Estimated by a model fitted to DFT

## alpha-alumina [R$\bar{3}$c], ($\mathrm{Te_{O}}$ + $\mathrm{I_{O}}$) complex
ML-estimated HSE06 results
pairing energy (neutral pair from neutral constituents, positive means attraction): 0.81 eV